1. ScCr2Ru3 [P4/mmm]: ML-r²SCAN plasma frequency 3.7 eV
2. Y3Sn2Si4 [C2/m]: ML-r²SCAN plasma frequency 3.9 eV
3. GaPt$_{3}$Sr$_{4}$ [Pmm2, #25]: ML-r²SCAN plasma frequency 3.0 eV
4. ZnCa$_{12}$Sr$_{3}$ [P4/mmm, #123]: ML-r²SCAN plasma frequency 2.9 eV
5. Hf$_{3}$CPb [Cmcm, #63]: ML-r²SCAN plasma frequency 3.8 eV
6. Ga$_{5}$Ag$_{2}$Mg$_{5}$ [C2/m, #12]: ML-r²SCAN plasma frequency 6.2 eV
7. HgIn2GeAs4 [R3m]: ML-r²SCAN plasma frequency 1.0 eV
8. Ga$_{2}$Cr$_{2}$V$_{3}$ [C2/m, #12]: ML-r²SCAN plasma frequency 2.0 eV
9. Mn3TiIr2Sn3 [P-62m]: ML-r²SCAN plasma frequency 2.8 eV
10. Mg$_{17}$Sr$_{2}$ [P6$_{3}$/mmc, #194]: ML-r²SCAN plasma frequency 3.6 eV
11. Zn$_{3}$Sr$_{4}$Si$_{5}$ [P$\bar{6}$m2, #187]: ML-r²SCAN plasma frequency 3.4 eV
12. Al$_{17}$Ta$_{4}$ [C2/c, #15]: ML-r²SCAN plasma frequency 2.8 eV